A fitted model's guesses for real and hypothetical materials (not first-principles results)

SrCa2O3 [C2/m], Ca and Sr on each other's sites, charge: 0 / ML-r2SCAN / energy required to interchange two atoms on nearby lattice sites 0.02 eV